FeSrOS [No. 186]
functional: ML-HSE06
optical dielectric constant: 4.80

CuCrCOCl4 [P-1]
functional: ML-r2SCAN and r2SCAN+rVV10
optical dielectric constant: 3.38

InMg3Rb3P4 [No. 15]
functional: ML-HSE06
optical dielectric constant: 5.77

Hg3Ni2In2Ti3O15 [No. 2]
functional: ML-HSE06
optical dielectric constant: 5.82

Ge3TeSe2 [P31c]
functional: ML-HSE06
optical dielectric constant: 26.2

AgTlLi3Cs3O4 [No. 59]
functional: ML-HSE06
optical dielectric constant: 3.81

C15H12Cl2O2 [No. 2]
functional: ML-HSEsol
optical dielectric constant: 2.93

cadmium aluminum sulfide [No. 2]
functional: ML-r2SCAN and r2SCAN+rVV10
optical dielectric constant: 4.71

Mg4Te3S [No. 115]
functional: ML-r2SCAN
optical dielectric constant: 4.75

TiPbO4 [No. 35]
functional: ML-r2SCAN
electronic contribution to the dielectric constant from r2SCAN: 6.33

ZrPt2O6 [No. 215]
functional: ML-HSE06
optical dielectric constant: 6.45

RbLiS2O7 [P-1]
functional: ML-r2SCAN
electronic contribution to the dielectric constant from r2SCAN: 2.23

Al3Zn2Sb3Te2 [No. 36]
functional: ML-r2SCAN
electronic contribution to the dielectric constant from r2SCAN: 9.3

Ta2Ba2O7 [No. 63]
functional: ML-r2SCANh
optical dielectric constant: 4.08

NF7C [No. 11]
functional: ML-r2SCAN
optical dielectric constant: 1.86

Zn2TlNaO4 [No. 2]
functional: ML-r2SCAN
electronic contribution to the dielectric constant from r2SCAN: 4.84

Ru2FeRbO8 [No. 12]
functional: ML-HSE06
optical dielectric constant: 4.34

Cu2Pa2ZrMgSrO12 [No. 35]
functional: ML-r2SCAN
electronic contribution to the dielectric constant from r2SCAN: 6.72

SnIn2MgO6 [No. 54]
functional: ML-HSE06
optical dielectric constant: 3.82

Np2CeNa3S6 [No. 12]
functional: ML-HSE06
optical dielectric constant: 5.17

MnRbCs2F6 [No. 139]
functional: ML-HSE06
optical dielectric constant: 2.22

GaNiF5 [No. 19]
functional: ML-r2SCAN
electronic contribution to the dielectric constant from r2SCAN: 2.39

C10H9BrO2 [No. 2]
functional: ML-r2SCAN
electronic contribution to the dielectric constant from r2SCAN: 3.00

BiCuSe2 [Pnma]
functional: ML-r2SCAN and r2SCAN+rVV10
optical dielectric constant: 16.0

ScFe3Zn2O8 [No. 166]
functional: ML-r2SCAN+U and HSE06
optical dielectric constant: 4.50

argyrodite-type TiAg8S6
functional: ML-r2SCAN and r2SCAN+rVV10
optical dielectric constant: 8.8

SnNa2H2F8 [No. 12]
functional: ML-HSE06
optical dielectric constant: 1.88

CdRa2Te2O2 [No. 14]
functional: ML-HSE06
optical dielectric constant: 5.83

Ga8Sb7P [F-43m]
functional: ML-r2SCAN
optical dielectric constant: 14.8

CdSr4O5 [Pbcn]
functional: ML-r2SCANh
optical dielectric constant: 3.65

PuCsF6 [No. 148]
functional: ML-r2SCAN and HSE06
optical dielectric constant: 2.19

Cu2CdSbAlTe5 [P1]
functional: ML-r2SCAN
electronic contribution to the dielectric constant from r2SCAN: 12.2